- In7AlAs8 (F-43m): ML-r²SCAN+rVV10 transverse sound speed 2.3 km/s
- WPt2Al8 (Immm): ML-DFT-r2SCAN transverse sound speed 3.2 km/s